# Learned estimates of DFT results for known or invented materials (not simulated directly)

Task: estimate the ML-r²SCAN+rVV10 result for orthorhombic Sr2P2S5 (space group Pba2).
Answer: G-modulus 16.7 GPa

Q: What does ML-r2SCAN give for orthorhombic Na8TaPa7O24 (space group Cmm2)?
A: The average linear thermal expansion coefficient at room temperature is 10.1 ppm/K.

Task: estimate the ML-HSE06 on a learned potential's paths result for tellurium vacancy (V_{Te}) diffusion in rhombohedral Sb2Te3 (space group R-3m) (ion charge: -2, path: the easiest).
Answer: diffusion energy barrier 0.80 eV

Q: What does an ML model of the study of adsorption in HSE06 (starting from r²SCAN's structures) give for the (111) surface of CuBe (space group Pm-3m)?
A: The HSE06 adsorption energy of CO is -1.04 eV.

Task: estimate the ML-r2SCAN result for a V_{O}⁰ center in rhombohedral Li3MnO4 (space group R3c) (oxygen-rich environment).
Answer: ΔEf 2.93 eV

Task: estimate the ML-r2SCAN result for triclinic ZrB8 (space group P-1).
Answer: estimated band gap 0.00 eV

Q: What does ML-r²SCAN+U give for monoclinic Cu8MnV7O32 (space group Cm)?
A: The estimated band gap is 0.32 eV.

Q: What does ML-r2SCAN give for orthorhombic TaBe6Zn5 (space group Cmmm)?
A: The heat of formation is 0.01 eV atom⁻¹.

Q: What does ML-r2SCAN give for a-As–Te–Se (38 at.% As, 31 at.% Te and 31 at.% Se) (remark: a learned potential made the glass)?
A: The zero-frequency dielectric constant is 17.8.

Q: What does ML-r²SCAN with hybrid band edges give for 1L-MoSe2 with an amorphous Be0.7Si0.3O1.3 overlayer (remark: a learned potential made the glass; this method failed a lab check)?
A: The conduction-edge offset (Be0.7Si0.3O1.3 relative to MoSe2) is 2.84 eV.

Q: What does ML-r2SCAN give for trigonal Ti3Cu2Pt (space group P-3m1)?
A: The ρ(300 K) is 90 μΩ-cm.

Q: What does ML-r²SCAN+rVV10 give for a V_{C}⁰ center in tetragonal C9H8N2S (space group P4_3) (carbon-rich environment)?
A: The ΔEf is 0.13 eV.

Q: What does ML-r²SCAN+rVV10 with HSE06 band edges give for the Ba3SnO(110)/rhombohedral BaTiO3(11-20) contact (remark: this method failed a lab check)?
A: The n-type Schottky barrier height is 0.22 eV.

Q: What does ML-r2SCAN give for tetragonal Pd4ZnAu3 (space group P4/mmm)?
A: The G-modulus is 41.1 GPa.

Q: What does ML-r2SCAN give for trigonal CsSc9Te12 (space group P-31m)?
A: The bulk elastic modulus is 28.6 GPa.

Task: estimate the ML-r2SCAN result for trigonal Rb3TlW2O8 (space group P-3m1).
Answer: electron effective mass 1.96 m_0